| Compound | Symmetry | Case | Functional | Formation energy [eV] |
|---|---|---|---|---|
| trigonal NaHf₂N₃ | P3̄m1 | neutral N vacancy, μ_N at the N-rich limit | ML-r²SCAN | 4.31 |
| tetragonal ZrPb₂O₄ | P4₂/mbc | neutral Pb vacancy, μ_Pb at the Pb-rich limit | ML-r²SCAN | 4.85 |
| NaLiZnS2 | P3m1 | neutral S vacancy, S-rich | ML-r²SCAN+rVV10 | 3.78 |
| hexagonal NaGeSb | P6₃mc | neutral Sb vacancy, μ_Sb at the Sb-rich limit | ML-r²SCAN+rVV10 | 1.81 |